Machine-learning estimates, not calculations

ML-HSE06 run on wurtzite GaN, one In atom in place of a host Ga atom immediately neighbouring Ni occupying one Ga site (remark: shallow levels aren't counted) finished: transition level above valence band (0/-1) = 0.97 eV